* SrMg10Sc2 (space group Fmmm): ML-r²SCAN plasma frequency 3.46 eV
* Cs2H2O4Si (space group C2/c): ML-r2SCAN+U, with HSE06's ε∞ static dielectric constant 7.6
* BaH4Zn (space group Pnma): ML-r²SCAN mean electron effective mass 0.79 m_e
* film of TaN(11-20) (P-62m) on MgF2(110): ML-r2SCAN+rVV10 with HSE06 band edges (remark: this method failed a lab check) electron barrier 3.95 eV
* Au5Ir4La3Ta2Zn10 (space group Immm): ML-r²SCAN formation energy -0.48 eV/atom
* HgIn4P4S (space group R3m), Ni dopant on an In site: ML-r2SCAN+rVV10 with HSE06 band edges (remark: further charges may be stable) transition level above valence band (0/-1) 0.51 eV
* MgPd3Zr2 (space group R-3m): ML-r²SCAN phonon-limited resistivity at 300 K 42.1 μΩ cm
* ZnGa2Te4 (zinc gallium telluride) (space group I-4), antisite Te on the Ga sublattice: ML-HSE06 (remark: further charges may be stable) transition level above valence band (0/-1) 1.03 eV
* Hg2Ni3O8W (space group P4332), neutral O monovacancy, O-rich: ML-r²SCAN formation energy 2.28 eV
* CaLa2Sn9 (space group P4/mmm), Ca and La on each other's sites, charge: 0: ML-r²SCAN energy to exchange two nearby atoms 0.03 eV
* In0.625Al0.0625Ga0.3125As0.8125Sb0.1875/AlxGa1−xAs (x = 0.25) heterostructure on a (110) Al0.375Ga0.625As0.75P0.25 substrate: ML-HSE06 with spin–orbit coupling (remark: this method failed a lab check) electron barrier from the first layer into the second 0.68 eV
* Zr3In contact to AlSb(110): ML-r2SCAN with HSE06 band edges (remark: this method failed a lab check) electron barrier 0.79 eV